Surrogate-model predictions

tetragonal VNi3(001) on tetragonal Nb4N5(100) by estimated r2SCAN+rVV10 => work of separation W_sep 3.7 J m-2
P63/mmc Ti2InN(0001) on Fm-3m Al(100) by estimated r2SCAN+rVV10 => work of separation W_sep 4.1 J m-2
body-centered cubic W(100) on tetragonal Dy2O2Te(101) by estimated r2SCAN+rVV10 (remark: this method failed a lab check: work of separation) => work of separation W_sep 2.1 J m-2
orthorhombic perovskite BaTiO3(010) on orthorhombic CaSnO3(001) by estimated r2SCAN+rVV10 => work of separation W_sep 2.7 J m-2
D019 Ti3Al(0001) on monoclinic Nb2O5(100) by estimated r2SCAN+rVV10 (remark: this method failed a lab check: work of separation) => work of separation W_sep 3.8 J m-2
tetragonal CuAu(001) on CdI2-type PdTe2(0001) by estimated r2SCAN+rVV10 => work of separation W_sep 2 J m-2
cubic LaNi2(111) on trigonal Co2AlSi2(11-20) by estimated r2SCAN+rVV10 => work of separation W_sep 2.4 J m-2
cubic Ir(110) on orthorhombic PbBi2S4(001) by estimated r2SCAN+rVV10 (remark: this method failed a lab check: work of separation) => work of separation W_sep 2.6 J m-2